Estimates for ideal, clean interfaces

* NaMgF<sub>3</sub>(010) (Pnma) covered by ZnGa<sub>2</sub>S<sub>4</sub>(100) (I-4): ML-estimated r²SCAN+rVV10 work of interfacial separation 0.3 J m⁻²
* I4/mcm CoSn2(100) on Fm-3m ZrN(100): ML-estimated r²SCAN+rVV10 work of interfacial separation 1.53 J m⁻²